Estimated by a model fitted to DFT

[ML-r2SCAN+rVV10] cubic Nb3Pt(100) on tetragonal Na4OI2(001) (remark: this method failed a lab check: work of separation): work of separation = 0.64 J/m²
[ML-r2SCAN+rVV10] cubic YIr2(100) on cubic CaO(100) (remark: this method failed a lab check: work of separation): work of separation = 1.13 J/m²
[ML-r2SCAN+rVV10] tetragonal TiGa3(001) on trigonal PtSe2(0001): work of separation = 1.44 J/m²
[ML-r2SCAN+rVV10] Cmcm CaPtO3(110) on R-3m BaTiF6(11-20): work of separation = 0.76 J/m²